ML estimates (not first-principles results)

Q: What does ML-r2SCAN give for Tl2BeSiPS3 (Cm, #8)?
A: The largest phonon frequency in the Brillouin zone is 634 cm⁻¹.

Task: estimate the ML-r2SCAN+rVV10 result for Ba3SeS2 (Immm, #71).
Answer: largest phonon frequency in the Brillouin zone 241 cm⁻¹

Q: What does ML-r2SCAN give for KNH2SO3 (Pbcm)?
A: The largest phonon frequency in the Brillouin zone is 3536 cm⁻¹.

Task: estimate the ML-r2SCAN result for Li2SrSnS4 (I-42m, #121).
Answer: largest phonon frequency in the Brillouin zone 428 cm⁻¹

Q: What does ML-r2SCAN+rVV10 give for KYTe2 (R-3m, #166)?
A: The largest phonon frequency in the Brillouin zone is 197 cm⁻¹.

Task: estimate the ML-r2SCAN+U result for Cs2KAuF6 (Fm-3m).
Answer: largest phonon frequency in the Brillouin zone 520 cm⁻¹

Task: estimate the ML-r2SCAN result for AlGa3Pd4O14 (C2, #5).
Answer: largest phonon frequency in the Brillouin zone 759 cm⁻¹

Q: What does ML-r2SCAN give for Ba4Hf3Ti3O16 (P-3m1, #164)?
A: The largest phonon frequency in the Brillouin zone is 851 cm⁻¹.

Q: What does ML-r2SCAN+rVV10 give for Mg(C2H8N2)(C2O4) (C2/m, #12)?
A: The largest phonon frequency in the Brillouin zone is 3601 cm⁻¹.

Task: estimate the ML-r2SCAN+rVV10 result for In4Al4SbAs7 (P2).
Answer: largest phonon frequency in the Brillouin zone 372 cm⁻¹

Task: estimate the ML-r2SCAN result for YPdIn (R-3c, #167).
Answer: largest phonon frequency in the Brillouin zone 184 cm⁻¹

Task: estimate the ML-r2SCAN+U result for MgNiSi2O6 (R3, #146).
Answer: largest phonon frequency in the Brillouin zone 988 cm⁻¹